Machine-learning estimates for possibly hypothetical materials

compound & space group & method & remark & result \\
\hline
SnHfGd$_2$O$_7$ & Fd$\bar{3}$m & ML-DFT (r2SCAN) & - & elastic constant C$_{11}$ 325 GPa \\
Y$_2$CS & R$\bar{3}$m & ML-DFT (r2SCAN) & - & ρ 4.84 g/cm^3 \\
Nb$_4$Ce$_3$O$_3$ & I4/mmm & ML-DFT (r2SCAN) & - & magnetic energy difference ΔE = E$_{other}$ − E$_{FM}$ (lowest-energy other order) -4 meV per magnetic atom \\
Tb3Co2Ge4 & C2/m & ML-DFT (r2SCAN) & 4f moments left out & absolute spin polarisation at the Fermi level 0.2 % \\
IrMgAc$_2$O$_6$ & C2/m & ML-DFT (r2SCAN) & - & fractional change in magnetic moment per fractional change in volume 0.14 \\
NdZn$_3$SiNi$_3$ & Cmc2$_1$ & ML-DFT (r2SCAN) & - & g(E$_F$) 0.486 per eV per atom \\
Ba2Pd3AlSr4 & P-4m2 & ML-DFT (r2SCAN) & - & cohesive energy 3.14 eV/atom \\
IrRbCs$_2$F$_6$ & Cm & ML-r2SCAN + SOC & - & k-linear spin-splitting coefficient of the valence band 0.0827 eV Å \\